Calculated results with some random noise added

Compound	Case	Functional	Charge-state transition level (0/-1) referenced to the VBM [eV]
cubic diamond (carbon)	complex formed by the C self-interstitial and B on a lattice site	approximate hybrid DFT (HSE06)	2.36